Surrogate-model predictions for materials that may not exist (not first-principles results).

Crystal; Space group; Theory; Remark; Result
Cd₂CO₄; Imma, #74; ML-DFT-r2SCAN; -; strongest infrared line's intensity 1995 km/mol
Ac₇V₈O₂₈(MnO₄); P1, #1; ML-r2SCAN+U; -; largest atomic moment 3.36 μB
VPd₁₂Cu₃; P4/mmm, #123; ML-DFT-r2SCAN; -; resistivity times mean free path along best axis 9.8 ×10⁻¹⁶ Ω m²
Co₁₂P₇; P-6, #174; ML-DFT-r2SCAN; -; reflectance (450 nm) 48.2 %
ZrCa3; Pm-3m; ML-DFT-r2SCAN; -; elastic constant (C12) 22 GPa
Pd (001)/ε-TaN-type TaN (10−11) interface; -; ML-r2SCAN+rVV10; this method failed a lab check; work of adhesion (at most twice the metal's surface energy) 3.80 J/m²
Y₂V₂Sn₃O₁₂; I-42d, #122; ML-r2SCAN+U+rVV10; -; largest atomic moment 1.57 μB
Rb₂NaBi₃(CN)₆; P-1, #2; ML-DFT-r2SCAN; -; highest polar longitudinal frequency 2341 cm-1